Estimates for ideal, clean interfaces

We ran surrogate r2SCAN+rVV10 on Fm-3m ZrN(100) on P41212 Ti5Si4(001) and found that its work of separation per unit area is 2.9 J/m2. We ran surrogate r2SCAN+rVV10 on the Pnma Cr$_3$C$_2$(001)/Pm$\bar{3}$m PbTiO$_3$(100) interface (remark: this method failed a lab check: work of separation) and found that its work of separation per unit area is 3.2 J/m2. When the Pm$\bar{3}$m YbIn(110)/I4/mmm In(101) interface is calculated with surrogate r2SCAN+rVV10, the work of separation per unit area is 1.6 J/m2. When Cmcm YGe(010) on P63/mmc Ti2AlN(0001) is calculated with surrogate r2SCAN+rVV10, the work of separation per unit area is 3.4 J/m2. We ran surrogate r2SCAN+rVV10 on the Fd$\bar{3}$m HfW$_2$(100)/Im$\bar{3}$m Nb(100) interface and found that its work of separation per unit area is 5.2 J/m2. When the Cmcm CrB(010)/Fm$\bar{3}$m HoS(100) interface is calculated with surrogate r2SCAN+rVV10, the work of separation per unit area is 2.5 J/m2. When Fd-3m MgCu2(111) on Pm-3m ScAl3(100) is calculated with surrogate r2SCAN+rVV10, the work of separation per unit area is 3 J/m2. When the Pm$\bar{3}$m ScPt$_3$(111)/Fm$\bar{3}$m Co(100) interface is calculated with surrogate r2SCAN+rVV10, the work of separation per unit area is 4.1 J/m2.